About these data: all values are estimated by a machine-learned model of the named method and are neither calculated nor measured. Some random noise has been added.

For the work of separation after relaxation for Au (111) on zinc blende-type SiC (110) with 1.2e15 atoms/cm² of zirconium trapped beneath the film (remark: this method failed its lab check), the estimated r²SCAN+rVV10 value is 3.8 J m⁻².
The estimated r²SCAN+rVV10 film-substrate work of separation (including relaxation, with the impurity remaining on the surface where it is more stable) for the Cr (110)/N-terminated Ti3AlN (001) interface with boron at 0.69 monolayer coverage (remark: this method has passed no lab check, and failed one on pairs that react) is 4.12 J m⁻².
In this work, the work of separation (relaxed separated slabs minus the joined interface, per unit area, with the impurity on its preferred side) for a layer of Ru (0001) on a substrate of tetragonal zirconia-type HfO2 (001) with carbon at a coverage of 0.17 ML sandwiched between them (remark: not checked against measurements) at the estimated r2SCAN level is 0.78 J m⁻².
Property: interfacial work of separation (both surfaces relaxed, impurity retained by the one that binds it more strongly); system: YVO4 (100) covered first with 1.3e15 carbon atoms per square centimetre and then with Re (0001) (remark: not checked against measurements); estimated r2SCAN value: 0.1 J m⁻².
Estimated r2SCAN puts the relaxed separation energy per unit area for the Cr (110)-on-NiGe (210) interface carrying sulfur at an areal density of 4.0 nm^-2 (remark: not checked against measurements) at 1.50 J m⁻².
Estimated r2SCAN predicts the relaxed interfacial work of separation for In (101) bonded to tetragonal zirconia-type HfO2 (001) with 9.3 atoms of manganese per square nanometre in between (remark: not checked against measurements) to be about 0.8 J m⁻².
